Provenance: each value below was estimated by a machine-learned model emulating the named method, and none was calculated or measured. Some random noise has been added.

For an extra Hf atom between lattice sites at the interface of NiGe on Si(111) (remark: an idealized interface), the ML-predicted DFT-r2SCAN segregation energy per atom (most stable interface position minus a position inside the semiconductor) is about -2.11 eV.
System: an interstitial Ni atom where Sb meets Si(110) (remark: an idealized interface); functional: ML-predicted DFT-r2SCAN; segregation energy (best interface site versus semiconductor bulk, negative values favour pile-up): -0.05 eV.
System: Al on the Ge sublattice at the amorphous AlLaO₃/Ge(001) interface (remark: an idealized interface; a learned potential made the glass); functional: ML-predicted DFT-r2SCAN; segregation energy (minimum dopant energy over interface sites minus its energy within the semiconductor): -3.2 eV.
The ML-predicted DFT-r2SCAN result for the segregation energy (minimum dopant energy over interface sites minus its energy within the semiconductor) of ScIn₃ (relaxed from COD 1539387) on Si(001) with one N atom in an interstitial position at the interface (remark: an idealized interface) is about -3.3 eV.
